Machine-learning estimates, not calculations

Formula  Space group  Case  Theory  Remark  Result
Si  -  Mnᵢ-Siᵢ  ML-predicted DFT-HSE06  shallow levels aren't counted  (0/+) donor level above the valence band 0.91 eV
α-Al₂O₃  R3̄c  Ca_Al-Na_Al  estimated DFT-HSE06  -  binding energy of the complex (EF at midgap, positive = bound) -0.74 eV
zinc-blende InP  F-43m  O on P's site next to W on In's site  surrogate DFT-HSE06  -  binding energy of the complex (O_P[0] + W_In[+] → (O_P–W_In)[+], positive = bound) 0.81 eV
InGaZnO₄  P2/m  Hf incorporated on the In sublattice adjacent to the vanadium interstitial, an ordered alloy  ML-predicted DFT-HSE06  -  binding energy of the complex (EF at the CBM, positive = bound) 0.2 eV
monoclinic Ga₂O₃  -  In_Ga-Niᵢ  ML-DFT-HSE06  -  binding energy of the complex (EF at the CBM, positive = bound) 0.13 eV
TiO2  I41/amd  As migration by the interstitial mechanism, anatase, charge +3  surrogate DFT-r2SCAN  -  migration barrier 1.45 eV
AlAs  F-43m  N migration by the interstitial mechanism, zinc-blende, charge -3  surrogate DFT-r2SCAN  -  migration barrier 1.64 eV
cubic In₂O₃  -  Sb_In-Vac_O  ML-DFT-HSE06  shallow levels aren't counted  (3+/4+) transition level above the valence band 1.74 eV
4H-SiC  -  Ge_C-Oᵢ  surrogate DFT-HSE06  -  binding energy of the complex (Ge_C[0] + Oᵢ[0] → (Ge_C–Oᵢ)[0], positive = bound) 0.02 eV
GaSb  F-43m  Co migration by the interstitial mechanism, zinc-blende, charge 0  ML-DFT-HSE06  -  migration barrier 0.24 eV
α-quartz SiO2  P3221  Ga on O's site next to Zr on Si's site  ML-estimated DFT-HSE06  shallow levels aren't counted  (−/0) acceptor level above the valence band 4.63 eV
rhombohedral LiTaO₃  -  interstitial Ni (Niᵢ) diffusion, q=+3  ML-DFT-r2SCAN  -  migration barrier 2.12 eV
GaN  -  C_Ga-Ga_N  ML-estimated DFT-HSE06  shallow levels aren't counted  (3+/5+) transition level above the valence band 0.29 eV
argutite (GeO₂)  -  Mo_Ge-Na_Ge  ML-predicted DFT-HSE06  shallow levels aren't counted  (+/2+) double donor level above the valence band 0.09 eV
A-type La₂O₃  -  Fe_La-Ti_La  ML-DFT-HSE06  shallow levels aren't counted  (2+/3+) triple donor level above the valence band 0.3 eV
2H-WSe₂  -  Mo_W-Crᵢ  ML-predicted DFT-HSE06  -  binding energy of the complex (EF at the CBM, positive = bound) 0.05 eV
ZnTe  -  migration of the S_Te–Vac_Te pair, q=-2  ML-estimated DFT-r2SCAN  -  migration barrier 2.14 eV
CdTe  F-43m  N migration by the interstitial mechanism, zinc-blende, charge -1  ML-DFT-HSE06  -  migration barrier 1.05 eV
ceria (CeO₂)  Fm3̄m  Re_Ce-Feᵢ  ML-predicted DFT-HSE06  -  binding energy of the complex (neutral pair from neutral constituents, positive = bound) 1.14 eV
HfZrO4  Pc  Y on Zr's site next to interstitial Cr, an ordered alloy  ML-estimated DFT-HSE06  -  binding energy of the complex (Y_Zr[−] + Crᵢ[2−] → (Y_Zr–Crᵢ)[3−], positive = bound) -0.08 eV
zincblende ZnS  F4̄3m  Hᵢ-Nᵢ  estimated DFT-HSE06  -  binding energy of the complex (neutral pair from neutral constituents, positive = bound) 3.36 eV
ZrSiO₄  I4₁/amd  In_Zr-La_Zr  ML-predicted DFT-HSE06  shallow levels aren't counted  (0/+) donor level above the valence band 0.13 eV
MgO  -  Na_Mg-P_O  surrogate DFT-HSE06  shallow levels aren't counted  (2−/−) double acceptor level above the valence band 3.51 eV
ZnSe  F-43m  Y migration by the interstitial mechanism, zinc-blende, charge +3  ML-estimated DFT-r2SCAN  -  migration barrier 1.37 eV